Surrogate-model predictions

Within surrogate r²SCAN, V$_{O}$-mediated Te$_{O}$ diffusion in corundum Al$_{2}$O$_{3}$ (R-3c) (q = +2) is found to have a migration barrier of 3.4 eV. Within ML-HSE, Br on O's site next to Sr on Si's site in ZrSiO4 (I41/amd) is found to have a binding energy (positive if they attract) (Br_O(+1) + Sr_Si(-1) → Br_O–Sr_Si(0)) of 1.51 eV. A defect pair of lanthanum replacing yttrium and a beryllium interstitial in bixbyite Y$_{2}$O$_{3}$ was studied in estimated HSE, where its binding energy (positive if they attract) (La_Y(0) + Be_i(0) → La_Y–Be_i(0)) equals 0.15 eV. Vanadium migration by the interstitial mechanism in InP (F-43m) (zinc-blende, charge +1) was studied in ML-predicted r²SCAN, where its migration barrier equals 0.99 eV. A defect pair of tungsten replacing hafnium and zirconium replacing hafnium in polar orthorhombic HfO$_{2}$ (Pca2$_{1}$) was studied in ML-estimated HSE, where its binding energy (positive if they attract) (between neutral defects) equals 0 eV. Within estimated HSE, a defect pair of nitrogen replacing oxygen and phosphorus replacing oxygen in Cu$_{2}$O (Pn-3m) is found to have a binding energy (positive if they attract) (N_O(-1) + P_O(0) → N_O–P_O(-1)) of 0.34 eV. A defect pair of lanthanum replacing hafnium and phosphorus replacing hafnium in ZrHfO$_{4}$ (Pc) (ordered mixed crystal) was studied in surrogate HSE, where its binding energy (positive if they attract) (La_Hf(0) + P_Hf(+1) → La_Hf–P_Hf(+1)) equals 0.73 eV. A defect pair of yttrium replacing aluminum and zinc replacing lanthanum in rhombohedral AlLaO$_{3}$ (R-3c) was studied in surrogate HSE (remark: shallow levels aren't counted), where its transition level above valence band (-1/-3) equals 5.11 eV. Within ML-r²SCAN, diffusion of interstitial iron in bixbyite In$_{2}$O$_{3}$ (Ia-3) (q = +1) is found to have a migration barrier of 0.65 eV. Within ML-estimated HSE, a defect pair of germanium replacing zinc and scandium replacing zinc in wurtzite ZnO (remark: shallow levels aren't counted) is found to have a transition level above valence band (+3/+2) of 1.89 eV. A defect pair of nitrogen replacing silicon and an oxygen interstitial in 4H-SiC (P6$_{3}$mc) was studied in estimated HSE, where its binding energy (positive if they attract) (N_Si(-1) + O_i(0) → N_Si–O_i(-1)) equals 2.45 eV. Within surrogate HSE, a defect pair of aluminum replacing scandium and tin replacing scandium in cubic Sc$_{2}$O$_{3}$ (remark: shallow levels aren't counted) is found to have a transition level above valence band (+2/+1) of 0.27 eV. Within estimated HSE, Ge on Sn's site next to Y on Sn's site in α-SnO (P4/nmm) is found to have a binding energy (positive if they attract) (between neutral defects) of 0.09 eV. A defect pair of tin replacing gallium and tantalum replacing gallium in wurtzite GaN was studied in estimated HSE, where its binding energy (positive if they attract) (between neutral defects) equals 0.15 eV. Within ML-estimated HSE, La on Ga's site next to Si on Ga's site in beta-Ga2O3 (C2/m) (remark: shallow levels aren't counted) is found to have a transition level above valence band (+2/+1) of 0.33 eV. Within estimated HSE, a vacancy of Ga next to a vacancy of Ga in InGaZnO4 (P2/m) (an ordered alloy) is found to have a binding energy (positive if they attract) (v_Ga(-3) + v_Ga(-2) → v_Ga–v_Ga(-5)) of -1.28 eV. Mo on Be's site next to a vacancy of O in wurtzite BeO (P63mc) was studied in estimated HSE, where its binding energy (positive if they attract) (Fermi level at mid-gap) equals 2.64 eV. Cl on O's site next to interstitial Li in α-quartz GeO2 (P3121) was studied in surrogate HSE, where its binding energy (positive if they attract) (Cl_O(+1) + Li_i(+1) → Cl_O–Li_i(+2)) equals -0.65 eV. Within ML-estimated HSE, diffusion of interstitial carbon in rock-salt MgO (Fm-3m) (q = -2) is found to have a migration barrier of 2.35 eV. Within ML-estimated HSE, a defect pair of a nitrogen-on-boron antisite defect and phosphorus replacing boron in h-BN (P6$_{3}$/mmc) (remark: shallow levels aren't counted) is found to have a transition level below conduction band (0/-1) of 0.82 eV. Within ML-estimated HSE, F on O's site next to interstitial Cu in alpha-quartz SiO2 (P3221) is found to have a binding energy (positive if they attract) (F_O(+1) + Cu_i(+1) → F_O–Cu_i(+2)) of -1.06 eV. Within surrogate HSE, a defect pair of a sulfur substitutional and a beryllium interstitial in diamond (C) is found to have a binding energy (positive if they attract) (S_C(+1) + Be_i(0) → S_C–Be_i(+1)) of 1.24 eV. Within estimated HSE, a defect pair of iron replacing strontium and iron replacing titanium in antiferrodistortive TiSrO$_{3}$ (remark: shallow levels aren't counted) is found to have a transition level below conduction band (-1/-2) of 0.44 eV. A defect pair of gallium replacing aluminum and lutetium replacing aluminum in wurtzite AlN was studied in ML-predicted HSE, where its binding energy (positive if they attract) (Fermi level at mid-gap) equals -0.02 eV.